Properties predicted by machine learning for materials that may not exist

| Formula | Method | Remark | Work of separation per unit area [J m⁻²] |
|---|---|---|---|
| Ag(100)/Ga(001) junction | ML-r²SCAN+rVV10 | this method failed a lab check | 1.74 |
| BaPdS₂(010)/MgF₂(100) junction | ML-r²SCAN+rVV10 | this method failed a lab check | 0.39 |
| LaMg₃(111)/GaAs(110) junction | ML-r²SCAN+rVV10 | this method failed a lab check | 1.80 |
| MgAl₂O₄(100)/CaCN₂(011̄2) junction | ML-r²SCAN+rVV10 | this method failed a lab check | 1.57 |
| DyCl₃(001)/Gd₂O₃(110) junction, coincidence cell 2 | ML-r²SCAN+rVV10 | this method failed a lab check | 0.63 |
| LaS(100)/cubic ZrO₂(110) junction | ML-r²SCAN+rVV10 | this method failed a lab check | 1.24 |
| InGaAs₂(100) [zincblende (110)]/Bi₂O₂Te(101) junction | ML-r²SCAN+rVV10 | this method failed a lab check | 0.55 |
| tetragonal ZrO₂(001)/NaScO₂(101̄4) junction | ML-r²SCAN+rVV10 | this method failed a lab check | 1.12 |
| R-3m NaYS2(10-14) on Ibam SiS2(010) | ML-r²SCAN+rVV10 | this method failed a lab check | 0.27 |
| CuGaO₂(112̄0)/GaF₃(112̄0) junction | ML-r²SCAN+rVV10 | this method failed a lab check | 1.24 |
| Ti₃Al(0001)/CaS(100) junction | ML-r²SCAN+rVV10 | this method failed a lab check | 1.18 |
| ScPd₃(110)/Si(100) junction, coincidence cell 4 | ML-r²SCAN+rVV10 | this method failed a lab check | 3.66 |
| R-3m Sb(0001) on Cmc21 Al4CO4(010) | ML-r²SCAN+rVV10 | this method failed a lab check | 0.32 |
| Nb₂B₃(010)/MgO(100) junction, coincidence cell 2 | ML-r²SCAN+rVV10 | this method failed a lab check | 1.15 |
| Pm-3m HfIr3(111) on R-3 Mo3Te4(10-11) | ML-r²SCAN+rVV10 | this method failed a lab check | 2.13 |
| TiAl(110)/monoclinic MoO₂(010) junction | ML-r²SCAN+rVV10 | this method failed a lab check | 2.99 |